Rough figures, taken from calculations and perturbed at random

1. ferroelectric orthorhombic hafnium oxide, Hf-site Sr: approximate DFT-HSE06 transition level below conduction band (0/-2) 4.55 eV